# Surrogate-model predictions for possibly hypothetical materials

Formula; Functional; VBO (Sb2S3 relative to GaP) [eV]
Pnma Sb2S3(100) on F-43m GaP(110); ML-r2SCAN+rVV10 with HSE06 band edges; -0.7